Surrogate-model predictions

ML-HSE06 run on HfO2 in P21/c, Y substituting Hf and migrating via a Hf vacancy in charge state -5, monoclinic finished: migration energy = 2.72 eV